Estimates, from a fitted model

For each compound: ML-estimated bulk modulus B [gigapascals]; ML-estimated shear modulus [GPa]
MgBe2H6 is 34.7, 26
ZnO<sub>0.79</sub>Se<sub>0.21</sub> is 116, 38
CaPdTeO<sub>6</sub> is 104, 51
Ti<sub>6</sub>ScSiC<sub>4</sub> is 165, 130
Pb<sub>0.85</sub>Lu<sub>0.5</sub>Ti<sub>0.5</sub>Co<sub>0.15</sub>O<sub>3</sub> is 111, 51
Ti0.48V0.52 is 123, 31
Bi12NdRu4 is 79, 30
Zn<sub>2</sub>Ge is 71, 36